Surrogate-model predictions

When Ga occupying one O site immediately neighbouring As at a site normally held by Si in α-quartz SiO2 is calculated with estimated HSE06 (remark: shallow levels aren't counted), the -1/-2 charge-state transition energy above the VBM is 6.33 eV.
We ran ML-predicted HSE06 on Mn on the Ga site beside Hf replacing a Ga atom in wurtzite GaN (P63mc) and found that its binding energy (positive if they attract) (Hf_Ga(+1) + Mn_Ga(-1) → Hf_Ga–Mn_Ga(0)) is 0.62 eV.